Estimated by a model fitted to DFT

Task: estimate the ML-r2SCAN+rVV10 result for a film of cubic V3Ge(100) on orthorhombic Y3TaO7(010) (remark: this method failed a lab check: work of separation).
Answer: interface separation energy 1.54 J/m²

Q: What does ML-r2SCAN+rVV10 give for a film of hexagonal Ti5Si3(10-10) on orthorhombic CrB(010)?
A: The interface separation energy is 5.21 J/m².

Q: What does ML-r2SCAN+rVV10 give for I4/mcm Zr2Ni(110) on P63/mmc Ru(0001)?
A: The interface separation energy is 4.87 J/m².

Task: estimate the ML-r2SCAN+rVV10 result for P63/mcm Zr5Al3C(0001) on F-43m CdS(111)A (remark: this method failed a lab check: work of separation).
Answer: interface separation energy 2.16 J/m²

Q: What does ML-r2SCAN+rVV10 give for P-6m2 TaN(11-20) on Fd-3m ScNi2(110)?
A: The interface separation energy is 4.17 J/m².

Q: What does ML-r2SCAN+rVV10 give for Cmcm ScGe(010) on Pm-3m ThTe(110)?
A: The interface separation energy is 1.68 J/m².

Task: estimate the ML-r2SCAN+rVV10 result for Pbam Ti9Se2(010) on Cmcm InI(111) (remark: this method failed a lab check: work of separation).
Answer: interface separation energy 1.21 J/m²

Task: estimate the ML-r2SCAN+rVV10 result for a film of monoclinic CoGe(001) on cubic GeTe(100) (remark: this method failed a lab check: work of separation).
Answer: interface separation energy 2.16 J/m²

Q: What does ML-r2SCAN+rVV10 give for a film of cubic V3Sn(100) on cubic LaPt2(100)?
A: The interface separation energy is 3.19 J/m².

Q: What does ML-r2SCAN+rVV10 give for a film of orthorhombic Ba3P4(010) on orthorhombic Li2PdO2(001)?
A: The interface separation energy is 0.73 J/m².

Q: What does ML-r2SCAN+rVV10 give for Pm-3m Ba3SnO(100) on Pm-3m LaAlO3(100) (remark: this method failed a lab check: work of separation)?
A: The interface separation energy is 2.16 J/m².

Q: What does ML-r2SCAN+rVV10 give for a film of cubic NiSi2(110) on orthorhombic Ru2Si(010)?
A: The interface separation energy is 3.71 J/m².

Q: What does ML-r2SCAN+rVV10 give for Sn(100) on LiCl(110) (rock salt structure) (remark: this method failed a lab check: a work of adhesion's change between two substrates)?
A: The work of interfacial separation per unit area is 0.3 J/m².

Task: estimate the ML-r2SCAN+rVV10 result for F-43m BAs(110) on P42/mnm MgTa2O6(101).
Answer: interface separation energy 1.08 J/m²

Q: What does ML-r2SCAN+rVV10 give for a film of W(110) on NbSi2(11−21) (C40 structure) (remark: this method has passed no lab check, and failed one on pairs that react)?
A: The work of interfacial separation per unit area is 4.62 J/m².

Q: What does ML-r2SCAN+rVV10 give for a film of cubic La2Zr2O7(110) on orthorhombic GdAlO3(100)?
A: The interface separation energy is 1.23 J/m².

Task: estimate the ML-r2SCAN+rVV10 result for a film of cubic CoSi(100) on tetragonal Ca4As2O(001) (remark: this method failed a lab check: work of separation).
Answer: interface separation energy 1.87 J/m²

Q: What does ML-r2SCAN+rVV10 give for a film of cubic TiRu(100) on monoclinic GaTe(20-1) (remark: this method failed a lab check: work of separation)?
A: The interface separation energy is 1.44 J/m².

Q: What does ML-r2SCAN+rVV10 give for a film of hexagonal HfB2(11-20) on tetragonal KAlF4(001) (remark: this method failed a lab check: work of separation)?
A: The interface separation energy is 0.61 J/m².

Q: What does ML-r2SCAN+rVV10 give for a film of cubic TbHg(100) on orthorhombic SrRuO3(010)?
A: The interface separation energy is 5.06 J/m².

Q: What does ML-r2SCAN+rVV10 give for Fd-3m HfMo2(110) on Fd-3m Bi2Ru2O7(110)?
A: The interface separation energy is 4.97 J/m².

Q: What does ML-r2SCAN+rVV10 give for a film of hexagonal LaZn5(10-10) on hexagonal SrAg5(11-21)?
A: The interface separation energy is 1.95 J/m².

Task: estimate the ML-r2SCAN+rVV10 result for a film of cubic PbS(110) on orthorhombic BaSiO3(001).
Answer: interface separation energy 0.54 J/m²

Q: What does ML-r2SCAN+rVV10 give for a film of trigonal NiTe2(0001) on monoclinic ZnWO4(110) (remark: this method failed a lab check: work of separation)?
A: The interface separation energy is 0.42 J/m².